Crystal	Symmetry	System	Theory	Remark	Result
film of Zr$_{2}$Ni on SiGe(001)	-	-	ML-r2SCAN with HSE06 band edges	this method failed a lab check	n-type Schottky barrier 0.50 eV
Li2PbCdF8	Cmmm	-	ML-r2SCAN	-	CBM effective mass 0.80 m₀
CsKTe	P4/nmm	interstitial K	ML-HSE06	further charges may be stable	(1+/0) CTL above the VBM 2.91 eV
CrGaO$_{5}$Si	Pnma	-	ML-HSE06	-	ion-clamped dielectric constant 3.31
GaAs$_{1-x}$P$_{x}$ (x = 0.625)/AlP heterojunction, pseudomorphic on GaAs(001)	-	-	ML-HSE06 with spin–orbit coupling	this method failed a lab check	band offset VBM(GaAs$_{0.375}$P$_{0.625}$) − VBM(AlP) 0.74 eV
Ba3AlN3	P-1	-	ML-HSE06	-	ion-clamped dielectric constant 6.02
Ba$_{4}$Ga$_{2}$GeHf$_{3}$O$_{14}$	P2$_{1}$	-	ML-r2SCAN	-	ε$_{s}$ 27.5
Fe$_{6}$Ni$_{3}$Pd$_{16}$Si$_{3}$	Pm	-	ML-LDA	-	shear modulus μ 62 GPa
Ac$_{3}$Ag$_{3}$Bi$_{4}$	I$\bar{4}$3d	-	ML-r2SCAN	-	average lattice thermal conductivity κ$_{L}$ at room temperature without isotope scattering (Boltzmann transport equation, r2SCAN) 1.31 W/m-K
largely disordered Y3Tl on amorphous SiO2	-	-	ML-r2SCAN	a learned potential made the glass; this method failed a lab check	effective metal work function 3.18 eV
Al$_{3}$Ga$_{2}$Li$_{2}$Ru$_{4}$	I4/mmm	(001) surface plane	ML-r2SCAN+rVV10	-	surface energy γ 0.44 J m⁻²
Ba$_{3}$Dy$_{4}$O$_{9}$	R32	-	ML-r2SCAN	-	effective hole mass 3.23 m₀
Bi$_{4}$Hf$_{3}$Ti$_{2}$	C2/m	-	ML-r2SCAN	-	bulk resistivity at room temperature 114 micro-ohm cm
BeNiTe	I4/mmm	-	ML-HSE06	-	predicted band gap 0.00 eV
CoPZr$_{2}$	Amm2	-	ML-r2SCAN+rVV10	-	predicted band gap 0.00 eV
two-layer RhWS$_{4}$	-	-	ML-r2SCAN+rVV10	this method failed a lab check	separation energy per unit area 0.351 J m⁻²
CaMoO4	I41/a	-	ML-HSE06	-	ε$_{s}$ 10.7
LaN(100)/Ag$_{2}$SO$_{4}$(001) heterojunction	-	-	ML-r2SCAN+rVV10 with HSE06 band edges	-	band offset VBM(LaN) − VBM(Ag$_{2}$SO$_{4}$) 1.88 eV
CrNb$_{2}$O$_{9}$Sr$_{3}$	P$\bar{3}$m1	-	ML-HSE06	-	predicted band gap 0.00 eV
Rb3CaMo2Se6O2	I4mm	-	ML-r2SCAN	-	CBM effective mass 3.2 m₀
BiCaN$_{2}$Sr	Pmmm	(110) surface plane	an ML model of the study of adsorption in HSE06+D4 (starting from r2SCAN's structures)	-	HSE06-D4 adsorption energy of OH -1.04 eV
single-layer MoTe$_{2}$ supported on Sc(10$\bar{1}$0)	-	-	ML-r2SCAN+rVV10 with HSE06 band edges	this method failed a lab check	n-type Schottky barrier 0.76 eV
C$_{5}$H$_{5}$ClN$_{4}$	Cmce	-	ML-r2SCAN and r2SCAN+rVV10	-	ε$_{s}$ 4.20
As$_{8}$B$_{5}$In$_{15}$P$_{12}$	I$\bar{4}$	-	ML-r2SCAN	-	clamped-ion permittivity ε$_{∞}$ computed with the r2SCAN functional 11.2
Cl$_{6}$KPaRb	P$\bar{3}$1c	-	ML-r2SCAN+rVV10	-	effective hole mass 48 m₀
CsCoNpS3	Cmcm	-	ML-r2SCAN+rVV10	-	effective hole mass 2.85 m₀
BaCuNdS$_{3}$	Pnma	(101) surface plane	ML-r2SCAN	-	surface energy γ 0.59 J m⁻²
Ag$_{2}$Mo$_{2}$O$_{7}$	P$\bar{1}$	Nb-on-Mo substitution	ML-r2SCAN with HSE06 band edges	further charges may be stable	(0/1-) CTL above the VBM 0.75 eV
Sr21Zr8Fe3O40	Amm2	-	ML-HSE06	-	ion-clamped dielectric constant 3.69
As$_{2}$In$_{2}$S$_{5}$	P$\bar{3}$m1	-	ML-r2SCAN	-	clamped-ion permittivity ε$_{∞}$ computed with the r2SCAN functional 12.5
Fr$_{2}$HfNiS$_{4}$	Fddd	-	ML-r2SCAN+rVV10	-	ΔH$_{f}$ -1.39 eV per atom
amorphous Al48Fe33Si14Lu5 oxide	-	-	ML-r2SCAN+rVV10	a learned potential made the glass	formation energy per atom -2.88 eV per atom